Estimated by a model fitted to DFT

We ran surrogate r2SCAN+rVV10 on InP(100) with an YCo₅(0001) overlayer (remark: this method failed a lab check: work of separation) and found that its work of separation is 2.65 J/m². When CoAl(110) on a MoB(110) (α-MoB type) substrate is calculated with surrogate r2SCAN+rVV10 (remark: this method has passed no lab check, and failed one on pairs that react), the work of separation is 4.02 J/m². We ran surrogate r2SCAN+rVV10 on Fm-3m NaI(110) on Pm-3m PbTiO3(110) and found that its work of separation is 0.49 J/m². We ran surrogate r2SCAN+rVV10 on CoSn₂(101) with a TaS₃(101̄) overlayer and found that its work of separation is 0.35 J/m². When TeO₂(101) with a Se(101̄0) overlayer is calculated with surrogate r2SCAN+rVV10, the work of separation is 0.26 J/m². We ran surrogate r2SCAN+rVV10 on Sr₃Ti₂O₇(001) with a Ta₂B(001) overlayer (remark: this method failed a lab check: work of separation) and found that its work of separation is 1.53 J/m². When hexagonal CdS(101̄0) with a BiF₃(101) overlayer is calculated with surrogate r2SCAN+rVV10, the work of separation is 0.62 J/m². When PdS(100) with a Hf₂Si(001) overlayer is calculated with surrogate r2SCAN+rVV10 (remark: this method failed a lab check: work of separation), the work of separation is 4.47 J/m².